Estimates from a network trained on simulations for possibly hypothetical materials (not simulated directly).

Formula & Symmetry & System & Functional & Remark & Result \\
\hline
LaDyGaSbO$_{7}$ & C2/c & - & ML-hybrid DFT (HSE06) & 4f levels left out & predicted band gap 4.87 eV \\
Hg24Mn3GeCl32 & I4/mmm & - & ML-r2SCAN+U & - & bulk modulus B$_{0}$ 24.6 GPa \\
Sc$_{3}$HgB$_{5}$ & P$\bar{3}$m1 & (01$\bar{1}$3)-oriented surface & ML-RPBE & - & E$_{ad}$ of H using RPBE -0.93 eV \\
Ba$_{10}$Ca$_{2}$Mg$_{3}$W$_{5}$O$_{30}$ & P4/nmm & Al on the Mg site, growth conditions giving the lowest defect formation energy & ML-r2SCAN with HSE06 band edges & further charges may be stable & defect formation energy at mid-gap -1.04 eV \\
Si$_{2}$BN & I$\bar{4}$2d & N diffusing interstitially, path: the easiest & ML-r2SCAN on a learned potential's paths & - & diffusion barrier 1.45 eV \\
Y2Cl3 & C2/m & at 300 K & ML-r2SCAN+rVV10 & - & lattice thermal conductivity κ$_{pure}$ of isotopically pure material 4.1 W/m·K \\
α-AlAsO$_{4}$(0001)/cubic BaF$_{2}$(111) heterojunction & - & - & ML-r2SCAN+rVV10 with HSE06 band edges & - & valence-band edge of the film above that of the substrate 0.73 eV \\
Nb$_{5}$Si$_{3}$/InAlAs$_{2}$(110) Schottky junction & - & - & ML-DFT (r2SCAN) & - & interfacial energy γ 1.31 J m⁻² \\
LiEr$_{2}$Al$_{5}$PbS$_{12}$ & P$\bar{1}$ & - & ML-DFT (r2SCAN) & - & α$_{V}$/3 at room temperature 11.6 10⁻⁶/K \\
a-Zr$_{0.69}$Al$_{0.31}$O$_{1.845}$ & - & - & ML-r2SCAN with HSE06's shift & a learned potential made the glass; this method failed a lab check & predicted Tauc-plot optical bandgap 5.24 eV \\
Ba$_{3}$Mg$_{3}$Sb$_{4}$As$_{2}$ & P$\bar{6}$2m & - & ML-r2SCAN+rVV10 & - & heat of formation -0.97 eV/atom \\
Mg4Ni4Sn3GeO16 & P21 & (101) surface & ML-DFT (r2SCAN) & - & γ$_{surf}$ 1.35 J m⁻² \\